ML estimates for materials that may not exist:

Within ML-r²SCAN+rVV10, Cs2AgCl7 (space group I4/mmm) is found to have a m_h* (DOS) of 5.9 m₀. ErFe2N2C (space group I4/mmm) was studied in ML-r2SCAN meta-GGA (remark: 4f moments left out), where its absolute spin polarisation at the Fermi level equals 0.5 %. Within ML-r2SCAN meta-GGA, intermetallic TaV2Rh (space group P4_2/mmc) is found to have a (ρλ)_max (worst transport axis) of 16.4 ×10⁻¹⁶ Ω m². Within ML-r2SCAN meta-GGA, intermetallic AgAu2Sn4 (space group C2/m) is found to have a figure of merit ρ_0λ of 13.1 ×10⁻¹⁶ Ω m².